compound	space group	case	method	surface energy [J/m2]
V3O7	C2/c	(100) surface	ML-r2SCAN+U	0.5
Co$_{2}$Pt$_{3}$	P$\bar{1}$	(01$\bar{1}$) surface	ML-DFT-r2SCAN	1.7
TaNbRe2	Fm-3m	(110) surface	ML-DFT-r2SCAN	3.3
TaRh3	Pm-3m	(221) surface	ML-DFT-r2SCAN	2.9
Mg$_{2}$Te$_{3}$O$_{9}$	I23	(111) surface	ML-DFT-r2SCAN	0.7
VCr$_{2}$FeBi$_{2}$O$_{10}$	Cm	(510) surface	ML-r2SCAN+U	0.9
UCoGe	P-6m2	(10-10) surface	ML-DFT-r2SCAN	1.7
Y$_{4}$GeS$_{2}$	Cmcm	(023) surface	ML-DFT-r2SCAN	1.0
Mn$_{4}$PtSe$_{2}$	Amm2	(010) surface	ML-DFT-r2SCAN	0.3
K$_{5}$Zr$_{4}$Ti$_{6}$S$_{20}$	F$\bar{4}$3m	(100) surface	ML-DFT-r2SCAN	0.3
Ti$_{8}$C$_{2}$Sb$_{5}$	Immm	(001) surface	ML-DFT-r2SCAN	0.6
Rh$_{4}$As$_{3}$	C2/m	(101) surface	ML-r2SCAN+rVV10	1.4
SmAuAs2	Pnma	(210) surface	ML-DFT-r2SCAN	0.7
CaCoSn	P-62m	(10-10) surface	ML-DFT-r2SCAN	1.0
MgZr$_{3}$Se$_{3}$Te$_{4}$	R$\bar{3}$	(0001) surface	ML-r2SCAN+rVV10	0.2
NiAu	Fm-3m	(100) surface	ML-DFT-r2SCAN	1.3